Machine-learning estimates, not calculations

Within ML-predicted r2SCAN+rVV10, I4/m Ba2CaWO6(001) on C2/m Ga2O3(100) is found to have an ideal work of separation (W_sep) of 1.48 J/m^2.
the NbIr3(111)/CoSi(111) interface was studied in ML-predicted r2SCAN+rVV10, where its ideal work of separation (W_sep) equals 4.44 J/m^2.
the PrHg(111)/PdSb2(111) interface was studied in ML-predicted r2SCAN+rVV10, where its ideal work of separation (W_sep) equals 2.65 J/m^2.
Within ML-predicted r2SCAN+rVV10, the NiAl(111)/Ba3In2O6(001) interface (remark: this method failed a lab check: work of separation) is found to have an ideal work of separation (W_sep) of 1.7 J/m^2.